Output of a DFT surrogate for materials that may not exist.

Q: What does ML-r²SCAN give for tetragonal Sr2RhZn3Ga4 in P-4m2, no. 115?
A: The estimated bandgap is 0.0 eV.